Neural-network predictions for materials that may not exist (not simulated directly)

At the ML-r²SCAN level, Na14Eu2AlAt7H14 (space group R3m, no. 160) shows a highest zone-center longitudinal optical phonon frequency of 1291 cm-1.
At the ML-r²SCAN level, ZnAl2Se2S2 (space group C2, no. 5) shows a highest zone-center longitudinal optical phonon frequency of 471 cm-1.
According to ML-r²SCAN, CuBS2 (space group R3c) has a highest zone-center longitudinal optical phonon frequency of 887 cm-1.
According to ML-r²SCAN+U, RbCrMo2O8 (space group P-3m1, no. 164) has a highest zone-center longitudinal optical phonon frequency of 994 cm-1.
According to ML-r²SCAN, TiGe2O6 (space group Cc, no. 9) has a highest zone-center longitudinal optical phonon frequency of 989 cm-1.
At the ML-r²SCAN+U level, Gd3Fe9Bi8B4O36 (space group P3_121, no. 152) shows a highest zone-center longitudinal optical phonon frequency of 1217 cm-1.
According to ML-r²SCAN, Li3Hg5As4N3 (space group P4/nmm) has a highest zone-center longitudinal optical phonon frequency of 882 cm-1.
According to ML-r²SCAN, Ga2SiO4F2 (space group Pnma, no. 62) has a highest zone-center longitudinal optical phonon frequency of 1037 cm-1.
At the ML-r²SCAN+U level, MnAl2BaO6 (space group R3, no. 146) shows a highest zone-center longitudinal optical phonon frequency of 795 cm-1.
At the ML-r²SCAN level, LuBiAs2O8 (space group I-4m2, no. 119) shows a highest zone-center longitudinal optical phonon frequency of 913 cm-1.
According to ML-r²SCAN+U+rVV10, ZnCl2 (space group R-3m, no. 166) has a highest zone-center longitudinal optical phonon frequency of 292 cm-1.
At the ML-r²SCAN level, Sc4Mn2As2S7 (space group P1, no. 1) shows a highest zone-center longitudinal optical phonon frequency of 372 cm-1.
At the ML-r²SCAN level, Ag2HfAs2 (space group I-42d, no. 122) shows a highest zone-center longitudinal optical phonon frequency of 236 cm-1.
At the ML-r²SCAN+rVV10 level, Li2AgSb (space group Cmcm) shows a highest zone-center longitudinal optical phonon frequency of 344 cm-1.
At the ML-r²SCAN+U level, K9Na3In3GaF24 (space group P-1, no. 2) shows a highest zone-center longitudinal optical phonon frequency of 540 cm-1.
At the ML-r²SCAN+rVV10 level, RbYBr6 (space group C2/m, no. 12) shows a highest zone-center longitudinal optical phonon frequency of 250 cm-1.
At the ML-r²SCAN level, Sr(IO3)2 (space group P2_1/c, no. 14) shows a highest zone-center longitudinal optical phonon frequency of 843 cm-1.
At the ML-r²SCAN level, Rb3Nb3H14C8O14 (space group C2/c, no. 15) shows a highest zone-center longitudinal optical phonon frequency of 3258 cm-1.
According to ML-r²SCAN, PdNb2O6 (space group C2/c) has a highest zone-center longitudinal optical phonon frequency of 911 cm-1.
According to ML-r²SCAN+rVV10, SrAl2Cl8 (space group P2/c) has a highest zone-center longitudinal optical phonon frequency of 551 cm-1.
At the ML-r²SCAN level, LiGaSb2O7 (space group C2) shows a highest zone-center longitudinal optical phonon frequency of 855 cm-1.
At the ML-r²SCAN+rVV10 level, K2BaThSe4 (space group P2/m, no. 10) shows a highest zone-center longitudinal optical phonon frequency of 204 cm-1.
At the ML-r²SCAN level, Sr2AlGe4PN6 (space group P2_1/m, no. 11) shows a highest zone-center longitudinal optical phonon frequency of 901 cm-1.
According to ML-r²SCAN+U, Li6PdO4 (space group P4_2/nmc, no. 137) has a highest zone-center longitudinal optical phonon frequency of 728 cm-1.